Co65Ni24Zr11 metallic glass
functional: ML-r2SCAN
remark: a learned potential made the glass
formation energy per atom (E_form): -0.01 eV per atom

a-Si21Te44Se22S13
functional: ML-r²SCAN+rVV10
remark: a learned potential made the glass
density: 4.16 g/cm^3

Ga3Hg4 [P4/mmm, tetragonal]
functional: ML-r²SCAN+rVV10
bulk modulus B: 50.1 GPa

Ta6GeBi [P-1], (10-1) surface
functional: ML-r2SCAN
E_vac − EF: 3.93 eV

GeS2 [Fdd2, orthorhombic], Al substituting for Ge
functional: ML-DD-RSH-CAM
remark: further charges may be stable
(0/1-) thermodynamic transition level above the valence band edge: 1.24 eV

a-Sn11Se89
functional: ML-r²SCAN+D3
remark: a learned potential made the glass
predicted band gap (tail states excluded): 1.47 eV

B2Ge2O7 [Fd-3m, cubic]
functional: ML-HSE06
electronic part of the relative permittivity (εel): 3.53

Ba0.5Pb0.5SnO3/LaGa0.75Sc0.25O3 heterojunction, strained to KTaO3 (001)
functional: an ML model of a dielectric-dependent hybrid+SOC
remark: this method failed a lab check
ΔEv (first layer relative to the second layer): 0.14 eV

amorphous 38.9B2O3–50WO3–11.1ZrO2 (mol%)
functional: ML-r²SCAN+rVV10
remark: a learned potential made the glass
Young's modulus: 37.0 GPa

PbI2 (2 1 0) [Pnma, orthorhombic], from the bulk band edges
functional: ML-r²SCAN+rVV10
ionisation energy: 6.41 eV

MgCu3 [P4/mmm, tetragonal]
functional: ML-r2SCAN
rigidity modulus: 37.2 GPa

TlAg47S24 [Amm2, orthorhombic]
functional: ML-r2SCAN
rigidity modulus: 10.2 GPa

CsMnHP3O10 (0 0 1) [C2, monoclinic], from the bulk band edges
functional: ML-HSE06
ionisation energy: 7.08 eV

CrAl/ZrO2 stack
functional: ML-r2SCAN
remark: a learned potential made the glass
work of separation with slabs frozen at the interface geometry: 2.16 J m⁻²

ZrNb2 (21-31) [P6/mmm, hexagonal]
functional: ML-r2SCAN
E_vac − EF: 3.62 eV

amorphous 72.6ZrO2–21Bi2O3–6.4La2O3 (mol%)
functional: ML-r²SCAN+rVV10
remark: a learned potential made the glass
Young's modulus: 90 GPa

amorphous 46.2SiO2–18.6Ta2O5–25.6MgO–9.6Al2O3 (mol%)
functional: an ML model of a learned potential
density: 4.24 g/cm^3

Ag3NSO3 [R3c], Ag vacancy
functional: ML-r²SCAN with HSE06 band edges
remark: further charges may be stable
(0/1-) thermodynamic transition level above the valence band edge: 0.94 eV

Ti(0001) on Sr-ended SrHfO3(010) (orthorhombic perovskite structure)
functional: ML-r²SCAN+rVV10
remark: this method failed a lab check
work of separation W_sep: 1.66 J m⁻²

Cr3SnS8 (01-18) [R-3m, rhombohedral]
functional: ML-r2SCAN
γ_surf: 0.35 J m⁻²

a-Si0.65B0.27La0.08O0.99N0.557
functional: ML-r²SCAN with HSE06's shift
remark: a learned potential made the glass; this method failed a lab check
predicted E_Tauc: 5.23 eV

CuTiNb2O8 [P4/mmm, tetragonal]
functional: ML-HSE06
predicted electronic band gap: 2.55 eV

β-Al0.75In0.25GaO3/β-Al0.25In1.75O3 heterojunction, strained to β-Al1.5In0.25Ga0.25O3 (001)
functional: an ML model of a dielectric-dependent hybrid+SOC
remark: this method failed a lab check
ΔEc (second layer relative to the first layer): -1.26 eV

Zr6Nb3C2N7 [P-6m2], neutral N vacancy, N-rich
functional: ML-PBEsol
formation energy E_f: 2.37 eV

amorphous Ni56Sr44 oxide
functional: ML-r²SCAN with HSE06's shift
remark: a learned potential made the glass; this method failed a lab check
predicted E_Tauc: 3.75 eV

TiB2 on InP(001)
functional: ML-r2SCAN
areal energy density of the interface: 1.88 J m⁻²

Sr2NiTeO6 (02-21) [R-3m, rhombohedral]
functional: ML-r²SCAN+U
γ_surf: 1.15 J m⁻²

SnTe(100) covered by Si(100), coincidence cell 2
functional: ML-r²SCAN+rVV10
remark: this method failed a lab check
work of separation W_sep: 1.20 J m⁻²

ScAl3Te6 [P-31c]
functional: ML-r²SCAN, quasi-harmonic to first order
mean linear thermal expansion coefficient at 300 K from r2SCAN: 13.0 10⁻⁶/K

ZnO(11-20)/TbN(100) junction
functional: ML-r²SCAN+rVV10 with HSE06 band edges
remark: 4f levels left out
ΔEv (film relative to the substrate): -1.79 eV

GaAs0.375Sb0.625/Zn0.375Cd0.1875Mg0.4375S0.6875Se0.3125 on InP(001)
functional: ML-HSE06+SOC
remark: this method failed a lab check
ΔEv (first layer relative to the second layer): 1.99 eV

Tm2CoIr3Au4 [P-4m2, tetragonal]
functional: ML-r2SCAN
bulk modulus B: 167 GPa